# Machine-learning estimates for real and hypothetical materials (not simulated directly)

We ran ML-r2SCAN+rVV10 with HSE06 band edges on Sn vacancy in Rb2CdSnSe2S2 (Fmm2) (in the growth that favours it most) (remark: further charges may be stable) and found that its midgap formation energy is 2.08 eV. When N on O's site in ZrW2O8 (P213) (in the growth that favours it most) is calculated with ML-r2SCAN with HSE06 band edges (remark: further charges may be stable), the midgap formation energy is 3.06 eV. When N on the S site in cubic CaS (#225) (in the growth that favours it most) is calculated with ML-r2SCAN with HSE06 band edges (remark: further charges may be stable), the midgap formation energy is 1.37 eV. We ran ML-r2SCAN with HSE06 band edges on Sb on the Te site in monoclinic Ca2MgTeO6 (#12) (in the growth that favours it most) (remark: further charges may be stable) and found that its midgap formation energy is -0.25 eV. When Sb on the Si site in monoclinic BaSi7N10 (#7) (in the growth that favours it most) is calculated with ML-r2SCAN with HSE06 band edges (remark: further charges may be stable), the midgap formation energy is 3.28 eV. When a K vacancy in monoclinic K2PbThTe4 (#10) (in the growth that favours it most) is calculated with ML-r2SCAN with HSE06 band edges (remark: further charges may be stable), the midgap formation energy is 0.07 eV. When Sb on the Se site in rhombohedral As2Te2Se (#166) is calculated with an ML model of the study of a defect (r2SCAN+rVV10, against HSE06's band edges) (remark: further charges may be stable), the defect formation energy for a midgap Fermi level, minimized over the allowed atomic chemical potentials is 0.82 eV. We ran an ML model of the study of a defect (r2SCAN+rVV10, against HSE06's band edges) on Sb on the Se site in tetragonal NaSc5Se8 (#82) (remark: further charges may be stable) and found that its defect formation energy for a midgap Fermi level, minimized over the allowed atomic chemical potentials is 1.49 eV. We ran an ML model of the study of a defect (r2SCAN, against HSE06's band edges) on N vacancy in CaGeN2 (P212121) (remark: further charges may be stable) and found that its defect formation energy for a midgap Fermi level, minimized over the allowed atomic chemical potentials is 1.66 eV. When Si on the In site in monoclinic Ag2In2Te3Se (#5) (in the growth that favours it most) is calculated with ML-r2SCAN+rVV10 with HSE06 band edges (remark: further charges may be stable), the midgap formation energy is 0.65 eV. When At on the Se site in rhombohedral GaSe (#160) (in the growth that favours it most) is calculated with ML-r2SCAN+rVV10 with HSE06 band edges (remark: further charges may be stable), the midgap formation energy is 1.36 eV. We ran ML-r2SCAN with HSE06 band edges on Mg on the In site in triclinic InGa7O12 (#2) (in the growth that favours it most) (remark: further charges may be stable) and found that its midgap formation energy is 1.01 eV. We ran ML-r2SCAN+rVV10 with HSE06 band edges on Cl on the S site in monoclinic As2S3 (#14) (in the growth that favours it most) (remark: further charges may be stable) and found that its midgap formation energy is 1.06 eV. We ran ML-r2SCAN with HSE06 band edges on Ti on Si's site in TiSiO4 (Cmmm) (in the growth that favours it most) (remark: further charges may be stable) and found that its midgap formation energy is 0.07 eV. We ran an ML model of the study of a defect (r2SCAN, against HSE06's band edges) on N on O's site in YSc3O6 (Ia-3) (remark: further charges may be stable) and found that its defect formation energy for a midgap Fermi level, minimized over the allowed atomic chemical potentials is 1.78 eV. We ran ML-r2SCAN with HSE06 band edges on Mg on Ga's site in In3GaO6 (Ia-3) (in the growth that favours it most) (remark: further charges may be stable) and found that its midgap formation energy is 1.30 eV. When Li on the Zn site in rhombohedral CdZn4Se5 (#160) (in the growth that favours it most) is calculated with ML-r2SCAN with HSE06 band edges (remark: further charges may be stable), the midgap formation energy is -0.10 eV. When Pt on Al's site in CoAl2Se4 (Amm2) (in the growth that favours it most) is calculated with ML-r2SCAN+rVV10 with HSE06 band edges (remark: further charges may be stable), the midgap formation energy is 1.42 eV. We ran ML-r2SCAN+rVV10 with HSE06 band edges on a native P interstitial in orthorhombic LaZn3P3 (#62) (in the growth that favours it most) (remark: further charges may be stable) and found that its midgap formation energy is 2.13 eV. When F on the S site in triclinic BaGeS3 (#2) (in the growth that favours it most) is calculated with ML-r2SCAN with HSE06 band edges (remark: further charges may be stable), the midgap formation energy is 1.05 eV. When Si on the Ga site in orthorhombic MgGaF5 (#20) (in the growth that favours it most) is calculated with ML-r2SCAN with HSE06 band edges (remark: further charges may be stable), the midgap formation energy is -0.76 eV. When N on the O site in orthorhombic KNb3O8 (#63) (in the growth that favours it most) is calculated with ML-r2SCAN with HSE06 band edges (remark: further charges may be stable), the midgap formation energy is 2.62 eV. We ran ML-r2SCAN with HSE06 band edges on Mg on the Cu site in orthorhombic CuGe12Si16P3 (#52) (in the growth that favours it most) (remark: further charges may be stable) and found that its midgap formation energy is 0.90 eV. We ran ML-r2SCAN+rVV10 with HSE06 band edges on Cu on Se's site in AgGaTeSe3 (P21/m) (in the growth that favours it most) (remark: further charges may be stable) and found that its midgap formation energy is 1.29 eV. When interstitial Zn in cubic La3Ga5O12 (#230) is calculated with an ML model of the study of a defect (r2SCAN, against HSE06's band edges, with one trapped carrier's self-interaction removed) (remark: further charges may be stable), the defect formation energy for a midgap Fermi level, minimized over the allowed atomic chemical potentials is 1.32 eV. We ran ML-r2SCAN+rVV10 with HSE06 band edges on interstitial H in orthorhombic Nb2PS10 (#18) (in the growth that favours it most) (remark: further charges may be stable) and found that its midgap formation energy is 1.26 eV. We ran ML-r2SCAN with HSE06 band edges on interstitial H in tetragonal Sr2MgMoO6 (in the growth that favours it most) (remark: further charges may be stable) and found that its midgap formation energy is 0.01 eV. We ran an ML model of the study of a defect (r2SCAN, against HSE06's band edges) on interstitial Ni in monoclinic C6H5AlO6P2 (#14) (remark: further charges may be stable) and found that its defect formation energy for a midgap Fermi level, minimized over the allowed atomic chemical potentials is 2.71 eV. When O vacancy in Zn2As2O7 (C2/m) (in the growth that favours it most) is calculated with ML-r2SCAN with HSE06 band edges (remark: further charges may be stable), the midgap formation energy is 0.49 eV. When S on the As site in loellingite FeAs2 (in the growth that favours it most) is calculated with ML-r2SCAN with HSE06 band edges (remark: further charges may be stable), the midgap formation energy is 0.27 eV. When Pr on the Ba site in mazorite (Ba3(PO4)2) (in the growth that favours it most) is calculated with ML-r2SCAN with HSE06 band edges (remark: further charges may be stable), the midgap formation energy is 0.05 eV. We ran ML-r2SCAN with HSE06 band edges on interstitial Li in orthorhombic SrBiO2Cl (#63) (in the growth that favours it most) (remark: further charges may be stable) and found that its midgap formation energy is 0.96 eV.